amorphous As42Al32Te26 by ML-r2SCAN with HSE06's shift (remark: a learned potential made the glass; this method failed a lab check) -> predicted optical band gap (Tauc) 1.31 eV
amorphous Ge30Sb15Se41Te14 by ML-r2SCAN with HSE06's shift (remark: a learned potential made the glass; this method failed a lab check) -> predicted optical band gap (Tauc) 0.89 eV
amorphous Si0.41Y0.37Al0.22OxNy (N/(N+O) = 0.07) by ML-r2SCAN with HSE06's shift (remark: a learned potential made the glass; this method failed a lab check) -> predicted optical band gap (Tauc) 5.60 eV
amorphous Al71Ge17W12 oxide by ML-r2SCAN with HSE06's shift (remark: a learned potential made the glass; this method failed a lab check) -> predicted optical band gap (Tauc) 4.56 eV
amorphous Ge0.82Zn0.18O1.82 by ML-r2SCAN with HSE06's shift (remark: a learned potential made the glass; this method failed a lab check) -> predicted optical band gap (Tauc) 4.11 eV
amorphous Ge53Te44Se3 by ML-r2SCAN with HSE06's shift (remark: a learned potential made the glass; this method failed a lab check) -> predicted optical band gap (Tauc) 0.34 eV
amorphous ZnO-In2O3-SnO2-WO3 (26.6 mol% In2O3, 10.1 mol% SnO2 and 7.6 mol% WO3, balance ZnO) by ML-r2SCAN with HSE06's shift (remark: a learned potential made the glass; this method failed a lab check) -> predicted optical band gap (Tauc) 2.47 eV
amorphous ZnO-SnO2-WO3-Al2O3 (28.6 mol% SnO2, 20.9 mol% WO3 and 9.9 mol% Al2O3, balance ZnO) by ML-r2SCAN with HSE06's shift (remark: a learned potential made the glass; this method failed a lab check) -> predicted optical band gap (Tauc) 3.74 eV
amorphous Al2O3/Na2O/La2O3-doped SiO2 (9.9 mol% Al2O3, 8.1 mol% Na2O and 6.2 mol% La2O3) by ML-r2SCAN with HSE06's shift (remark: a learned potential made the glass; this method failed a lab check) -> predicted optical band gap (Tauc) 6.66 eV
amorphous Ge32S39Se29 by ML-r2SCAN with HSE06's shift (remark: a learned potential made the glass; this method failed a lab check) -> predicted optical band gap (Tauc) 1.92 eV
amorphous Si54Al46 oxynitride with 17% N by ML-r2SCAN with HSE06's shift (remark: a learned potential made the glass; this method failed a lab check) -> predicted optical band gap (Tauc) 5.77 eV
amorphous As12S28Te60 by ML-r2SCAN with HSE06's shift (remark: a learned potential made the glass; this method failed a lab check) -> predicted optical band gap (Tauc) 0.65 eV
amorphous Bi11P7S82 by ML-r2SCAN with HSE06's shift (remark: a learned potential made the glass; this method failed a lab check) -> predicted optical band gap (Tauc) 2.03 eV
amorphous Sr0.53Zr0.36La0.11OxNy (N/(N+O) = 0.43) by ML-r2SCAN with HSE06's shift (remark: a learned potential made the glass; this method failed a lab check) -> predicted optical band gap (Tauc) 2.96 eV
amorphous Ge6Se63Te31 by ML-r2SCAN with HSE06's shift (remark: a learned potential made the glass; this method failed a lab check) -> predicted optical band gap (Tauc) 0.94 eV
amorphous Te90W10 oxide by ML-r2SCAN with HSE06's shift (remark: a learned potential made the glass; this method failed a lab check) -> predicted optical band gap (Tauc) 3.51 eV